Estimated by a model fitted to DFT

At the ML-predicted r2SCAN+rVV10 level, trigonal Ti2O (10-10) on top of rhombohedral NaInSe2 (10-11) (remark: this method failed a lab check: work of separation) shows a work per unit area to separate the interface into two free surfaces of 2.49 J/m^2.